These calculated values have been blurred a little, so none is exact

When the interstitial H atom carrying total charge +1 in CaF2 (fluorite-type) is calculated with approximate r2SCAN, the migration enthalpy (in all three dimensions) is 0.26 eV.